Estimates, from a fitted model

For each compound: ML-estimated energy gap [electron-volts]; ML-estimated room-temperature thermal conductivity [W/(m K)]
Sm4P6S2O19 is 5.21, 2.2
cesium gallium sulfide Cs5Ga3S7 (space group C2/m) is 3.66, 0.9
EuV0.92P0.08O4 (space group I41/amd) is 3.25, 4.6
barium tin niobium oxide Ba0.9Sn0.1Nb2O6 is 3.42, 1.7
Na2CdGe2Te4.8S1.2 is 1.53, 0.51
BiOCl0.39I0.61 is 1.91, 0.9
Al0.1Ga0.92As0.9P0.08 is 1.61, 9
BaSnCl1.84I2.16O12 is 4.42, 1.1
SnTeS is 0.92, 1.6
Bi0.38Dy0.62VO4 is 2.72, 2.4
SrLi4(AsO3)2 is 4.63, 1.8
potassium mercury telluride K2HgTe2 is 1.90, 0.66
CdGeP0.1As1.9 is 0.66, 3.5
Rb1.9Cs0.1ZnGe3S8 is 3.25, 1.0
NaBi(AsS3)2 is 1.63, 0.68
NiGe2(SN)2 is 1.78, 10
Bi7.36Sb0.64Te7S5 is 0.29, 0.66
ZnIn2Se3.31Te0.69 is 1.72, 1.9
SrPrAgS3 is 2.51, 1.1
CoNi3Sb2O9 is 2.41, 6.5
Fe0.9Yb0.1AsO4 is 2.66, 5.1
CoAsO4 is 2.15, 7.2
cobalt manganese oxide Co0.01Mn0.99O is 3.80, 7.4
cadmium silver tin selenide CdAg2SnSe4 is 1.05, 0.8
zinc cadmium sulfide Zn0.96Cd0.04S is 3.54, 10
K0.7Na0.3SnAsS5 is 2.25, 0.9
Ba3Y2P4S16 is 3.39, 1.0
Si0.06TePb0.94 is 0.35, 1.6
gallium phosphide Ga6P is 0.94, 17
Zr0.2Ta1.8N3.03O0.12 is 1.67, 6.0
Sb2Se0.12Te2.88 is 0.30, 1.0
LuMnNi3Ag3O9 is 0.85, 1.6